Estimated by a model fitted to DFT

Crystal; Theory; Remark; Interfacial work of separation [J m-2]
HoTl(100)/MgCl2(0001) junction; surrogate r2SCAN+rVV10; this method failed a lab check: work of separation; 0.4